Machine-learning estimates, not calculations

compound  symmetry  system  functional  remark  result
4H-CSi  P6₃mc, no. 186  P replacing C adjacent to the Li interstitial (P(C)–Liᵢ)  ML-predicted HSE06  shallow levels aren't counted  transition level (2+/0) above Ev 2.51 eV
monoclinic HfO₂  -  interstitial N (Nᵢ) diffusion, 3+ charge state  ML-estimated r²SCAN  -  migration barrier 1.9 eV
rutile TiO2  P42/mnm  N on O's site next to S on O's site  ML-HSE06  -  binding energy (positive means attraction) for N(O) (q = -1) + S(O) (q = 0) → (N(O)–S(O)) (q = -1) -0.01 eV
zinc-blende SZn  -  interstitial Ge (Geᵢ) diffusion, 1+ charge state  ML-predicted r²SCAN  -  migration barrier 0.7 eV
hexagonal BN  -  vacancy on the N sublattice adjacent to the Fe interstitial (V(N)–Feᵢ)  surrogate HSE06  -  binding energy (positive means attraction) for V(N) (q = 0) + Feᵢ (q = 0) → (V(N)–Feᵢ) (q = 0) 3.38 eV
2H-Se₂W  P6₃/mmc, no. 194  Ga replacing W adjacent to P replacing Se (Ga(W)–P(Se))  surrogate HSE06  -  binding energy (positive means attraction) for Fermi energy at mid-gap -0.39 eV
hexagonal GaN  -  Ba replacing Ga adjacent to S replacing N (Ba(Ga)–S(N))  ML-predicted HSE06  shallow levels aren't counted  donor level (1+/0) above Ev 0.73 eV
zinc-blende AlAs  -  As self-interstitial adjacent to the Cr interstitial (Asᵢ–Crᵢ)  estimated HSE06  shallow levels aren't counted  double donor level (2+/1+) above Ev 0.27 eV
2H-S₂W  P6₃/mmc, no. 194  Cl replacing S adjacent to Sr replacing W (Cl(S)–Sr(W))  surrogate HSE06  shallow levels aren't counted  acceptor level (0/1-) above Ev 0.33 eV
zinc-blende GaAs  F-43m  Cu on Ga's site next to Ta on Ga's site  surrogate HSE06  -  binding energy (positive means attraction) for Cu(Ga) (q = -1) + Ta(Ga) (q = +2) → (Cu(Ga)–Ta(Ga)) (q = +1) 0.66 eV
bixbyite O₃Y₂  -  Ta replacing Y adjacent to W replacing Y (Ta(Y)–W(Y))  ML-HSE06  shallow levels aren't counted  double acceptor level (1-/2-) above Ev 5.32 eV
monoclinic Ga₂O₃  -  Nb replacing Ga adjacent to the Ga self-interstitial (Nb(Ga)–Gaᵢ)  ML-HSE06  -  binding energy (positive means attraction) for Fermi level at the host's own trapped hole's level -1.58 eV
beta-N₄Si₃  P6₃/m, no. 176  B replacing Si adjacent to Na replacing Si (B(Si)–Na(Si))  ML-predicted HSE06  -  binding energy (positive means attraction) for B(Si) (q = 0) + Na(Si) (q = +1) → (B(Si)–Na(Si)) (q = +1) 1.43 eV
theta-Al₂O₃  C2/m, no. 12  Na interstitial adjacent to the O self-interstitial (Naᵢ–Oᵢ)  ML-HSE06  -  binding energy (positive means attraction) for Fermi energy at mid-gap 1.29 eV
wurtzite AlN  P63mc  S on N's site next to interstitial Fe  ML-HSE06  -  binding energy (positive means attraction) for S(N) (q = +1) + Feᵢ (q = 0) → (S(N)–Feᵢ) (q = +1) 0.16 eV
ordered Hf₀.₅Zr₀.₅O₂  Pc, no. 7  W replacing Zr adjacent to a vacancy on the Zr sublattice (W(Zr)–V(Zr)), ordered alloy structure  ML-HSE06  -  binding energy (positive means attraction) for W(Zr) (q = -3) + V(Zr) (q = -4) → (W(Zr)–V(Zr)) (q = -7) -1.22 eV